Values estimated by a neural network for known or invented materials.

## tetragonal NiGe2Te8Au6 (P4/mmm), (1 1 1)-oriented surface
ML-r2SCAN+rVV10 results
work function: 4.95 eV